Learned estimates of DFT results for known or invented materials:

Within an ML model of the study of adsorption in HSE06 (starting from r2SCAN's structures), Pt2Fe10AgRh11(0 0 1) (P4/mmm) is found to have a hybrid-DFT (HSE06) adsorption energy for *N of 0.62 eV.
The (11-26) surface of LaYSc6Fe8Mo8 (R3m) was studied in ML-RPBE, where its RPBE-calculated hydrogen adsorption energy ΔE_H* equals -0.85 eV.
Within an ML model of the study of adsorption in HSE06+D4 (starting from r2SCAN's structures), the (001) surface of Fe2IrPt2Au2 (Pnma) is found to have an adsorption energy ΔE_F calculated with HSE06+D4 of 0.94 eV.
Within an ML model of the study of adsorption in HSE06+D4 (starting from r2SCAN's structures), Cs2Zn4V4O15(1 1 1) (C2/c) is found to have an adsorption energy ΔE_S calculated with HSE06+D4 of 0.74 eV.